However they are worded, all statements below give machine-learned estimates of the named method's results, not calculations or measurements. Some random noise has been added.

For As occupying one C site in the first coordination shell of an interstitial F atom in SiC (F-43m) (remark: all defects neutral), ML-HSE06 gives the defect-pair binding energy as 2.2 eV.
The ML-HSE06 value of the defect-pair binding energy for a vacancy left by a missing Si atom and Ru occupying one Zr site on neighbouring sites in ZrSiO4 (remark: all defects neutral) is 3.19 eV.
The neutral-state binding energy for substitutional Cd on the N site with one W atom in place of a host N atom as its nearest neighbour in orthorhombic Si2N2O, according to ML-HSE06, is 1.3 eV.
The ML-r2SCAN+rVV10 value of the relaxed work of separation (impurity left on the energetically preferred surface) for Pt(111) in contact with rutile-type GeO2(110) across an interface containing 3/4 ML of B (remark: this method failed a lab check: a work of adhesion's change between two substrates) is 1.75 J/m².
